Properties predicted by machine learning

ML-r2SCAN+rVV10 gives Te-Nb-Bi-O glass (cation ratio Te:Nb:Bi = 69:15:16) (remark: a learned potential made the glass) a Young's modulus E of 47.9 GPa. ML-r2SCAN+rVV10 predicts that S-Ta-Sb glass (33 at.% Ta and 28 at.% Sb, balance S) (remark: a learned potential made the glass) has a Young's modulus E of 58 GPa. ML-r2SCAN+rVV10 predicts that amorphous Si69B31 oxynitride with 39% N (remark: a learned potential made the glass) has a Young's modulus E of 106 GPa. ML-DFT (r2SCAN) gives glassy Fe-B-Nb (29 at.% B and 6 at.% Nb, balance Fe) (remark: a learned potential made the glass; the modulus is about 15% above a fully relaxed glass's) a Young's modulus E of 197 GPa. ML-r2SCAN+rVV10 gives La-Sr-Al-O glass (cation ratio La:Sr:Al = 76:15:9) (remark: a learned potential made the glass) a Young's modulus E of 73 GPa. ML-DFT (r2SCAN) predicts that glassy Ta-Cu (41 at.% Cu, balance Ta) (remark: a learned potential made the glass; the modulus is about 15% above a fully relaxed glass's) has a Young's modulus E of 128 GPa. ML-r2SCAN+rVV10 predicts that amorphous Si80B20 oxynitride with 25% N (remark: a learned potential made the glass) has a Young's modulus E of 89 GPa. ML-r2SCAN+rVV10 predicts that Ga-Se-In-Te glass (23 at.% Se, 12 at.% In and 9 at.% Te, balance Ga) (remark: a learned potential made the glass) has a Young's modulus E of 52.6 GPa. ML-r2SCAN+rVV10 gives amorphous In57Ga43 oxide (remark: a learned potential made the glass) a Young's modulus E of 112 GPa. ML-r2SCAN+rVV10 predicts that amorphous In40Si25Al24Ga11 oxide (remark: a learned potential made the glass) has a Young's modulus E of 101 GPa. ML-DFT (r2SCAN) predicts that amorphous Co73Si20P7 (remark: a learned potential made the glass; the modulus is about 15% above a fully relaxed glass's) has a Young's modulus E of 176 GPa. ML-DFT (r2SCAN) gives amorphous Co76B11Ti13 (remark: a learned potential made the glass; the modulus is about 15% above a fully relaxed glass's) a Young's modulus E of 160 GPa. ML-r2SCAN+rVV10 gives amorphous Ir65Ge35 oxide (remark: a learned potential made the glass) a Young's modulus E of 73 GPa. ML-r2SCAN+rVV10 predicts that B-Al-P-Sr-O glass (cation ratio B:Al:P:Sr = 53:24:18:5) (remark: a learned potential made the glass) has a Young's modulus E of 47.7 GPa. ML-r2SCAN+rVV10 predicts that Ta-Al-Si-Ti-O glass (cation ratio Ta:Al:Si:Ti = 60:17:17:6) (remark: a learned potential made the glass) has a Young's modulus E of 87 GPa. ML-DFT (r2SCAN) predicts that glassy Ni-Ta-Si (34 at.% Ta and 13 at.% Si, balance Ni) (remark: a learned potential made the glass; the modulus is about 15% above a fully relaxed glass's) has a Young's modulus E of 162 GPa. ML-r2SCAN+rVV10 gives amorphous Si69B18Ba13 oxide (remark: a learned potential made the glass) a Young's modulus E of 49.8 GPa. ML-DFT (r2SCAN) predicts that glassy Fe-B-Co-Al (29 at.% B, 15 at.% Co and 7 at.% Al, balance Fe) (remark: a learned potential made the glass; the modulus is about 15% above a fully relaxed glass's) has a Young's modulus E of 195 GPa. ML-r2SCAN+rVV10 predicts that Si-Mg-B-O glass (cation ratio Si:Mg:B = 69:17:14) (remark: a learned potential made the glass) has a Young's modulus E of 64 GPa. ML-r2SCAN+rVV10 predicts that amorphous Ta69Hf31 oxide (remark: a learned potential made the glass) has a Young's modulus E of 105 GPa. ML-r2SCAN+rVV10 gives amorphous S15Sb23Te62 (remark: a learned potential made the glass) a Young's modulus E of 20.1 GPa. ML-r2SCAN+rVV10 predicts that As-Ge glass (32 at.% Ge, balance As) (remark: a learned potential made the glass) has a Young's modulus E of 42.2 GPa. ML-r2SCAN+rVV10 predicts that Te-Ag-Se glass (19 at.% Ag and 10 at.% Se, balance Te) (remark: a learned potential made the glass) has a Young's modulus E of 27.5 GPa. ML-r2SCAN+rVV10 gives Hf-Zr-B-O glass (cation ratio Hf:Zr:B = 81:13:6) (remark: a learned potential made the glass) a Young's modulus E of 146 GPa.